Estimates for ideal, clean interfaces

crystal & theory & remark & work of separation [J/m²] \\
\hline
film of molybdenum(100) on monoclinic HZO(001) [ferroelectric hafnia (100)] & ML-r²SCAN+rVV10 & this method failed a lab check: work of separation & 2.34 \\
film of cuprous oxide (111) on zinc gallate (111) & ML-r²SCAN+rVV10 & - & 1.92 \\
P63/mmc AuSn(10-11) on P42/ncm AuBr(001) & ML-r²SCAN+rVV10 & this method failed a lab check: work of separation & 0.37 \\
film of beryllium(10$\bar{1}$0) on Nb$_{2}$Se$_{3}$(10$\bar{1}$) & ML-r²SCAN+rVV10 & - & 0.82 \\
yttrium fluoride (111) with a lanthanum(111) overlayer & ML-r²SCAN+rVV10 & this method failed a lab check: a work of adhesion's change between two substrates & 1.01 \\
aluminum phosphate (10$\bar{1}$2) with a platinum(111) overlayer & ML-r²SCAN+rVV10 & this method failed a lab check: a work of adhesion's change between two substrates & 0.72 \\
film of Mo$_{3}$Ge(100) on titanium trisulfide (001) & ML-r²SCAN+rVV10 & this method failed a lab check: work of separation & 2.43 \\
film of molybdenum phosphide (10$\bar{1}$0) on beryllium carbide (111) & ML-r²SCAN+rVV10 & this method failed a lab check: work of separation & 1.01 \\
film of titanium aluminide (101) on tetragonal hafnium oxide (100) & ML-r²SCAN+rVV10 & this method failed a lab check: work of separation & 1.76 \\
film of zinc metagermanate (0001) on indium fluoride (0001) & ML-r²SCAN+rVV10 & - & 0.84 \\
barium oxide (001) with a calcium(001) overlayer & ML-r²SCAN+rVV10 & this method failed a lab check: a work of adhesion's change between two substrates & 0.87 \\
film of calcium cyanamide (01$\bar{1}$2) on boron(01$\bar{1}$2) & ML-r²SCAN+rVV10 & - & 1.67 \\
film of germanium(111) on potassium selenide (111) & ML-r²SCAN+rVV10 & - & 0.44 \\
film of praseodymium oxysulfide (0001) on magnesium iodide (0001) & ML-r²SCAN+rVV10 & - & 0.34 \\
I4/mmm La2BiO2(101) on P-3m1 HfS2(0001) & ML-r²SCAN+rVV10 & this method failed a lab check: work of separation & 0.86 \\
film of Ca$_{3}$BN$_{3}$(110) on SrCaGe(001) & ML-r²SCAN+rVV10 & - & 1.25 \\
film of BaPd(010) on molybdenum(100) & ML-r²SCAN+rVV10 & - & 2.07 \\
R-3m Ti8C5(0001) on P-3m1 PtTe2(0001) & ML-r²SCAN+rVV10 & - & 2.63 \\
molybdenum trioxide (100) with a bismuth(0001) overlayer & ML-r²SCAN+rVV10 & this method failed a lab check: a work of adhesion's change between two substrates & 0.52 \\
film of BaNb$_{4}$O$_{6}$(001) on CaMg$_{2}$As$_{2}$(10$\bar{1}$1) & ML-r²SCAN+rVV10 & this method failed a lab check: work of separation & 1.34 \\
film of silver(111) on TiRe(100) & ML-r²SCAN+rVV10 & - & 3.13 \\
Pnma CaZrO3(100) on Pnnm OsSb2(110) & ML-r²SCAN+rVV10 & - & 0.65 \\
film of beryllium(0001) on zinc monoantimonide (010) & ML-r²SCAN+rVV10 & this method failed a lab check: work of separation & 1.39 \\
film of tin telluride (100) on hexagonal cadmium sulfide (11$\bar{2}$0) & ML-r²SCAN+rVV10 & - & 0.37 \\
film of zirconium monosilicide (001) on trigonal silica(10$\bar{1}$0) & ML-r²SCAN+rVV10 & this method failed a lab check: work of separation & 2.9 \\
film of YPt$_{3}$(100) on nickel(111) & ML-r²SCAN+rVV10 & - & 3.97 \\
film of praseodymium hexaboride (111) on magnesium orthogermanate (111) & ML-r²SCAN+rVV10 & this method failed a lab check: work of separation & 2.03 \\
Pnma Co2Si(001) on P3121 GaPO4(10-10) & ML-r²SCAN+rVV10 & this method failed a lab check: work of separation & 0.95 \\
film of palladium monogermanide (101) on iridium(110) & ML-r²SCAN+rVV10 & - & 4.01 \\
film of titanium silicon carbide (10$\bar{1}$2) on Co$_{2}$Al$_{9}$(001) & ML-r²SCAN+rVV10 & - & 3.2 \\
film of Ir$_{4}$Si$_{5}$(001) on RbHoSe$_{2}$(11$\bar{2}$0) & ML-r²SCAN+rVV10 & this method failed a lab check: work of separation & 1.22 \\
Pm-3m Ti3InN(100) on Pm-3m NiAl(110) & ML-r²SCAN+rVV10 & - & 3.14 \\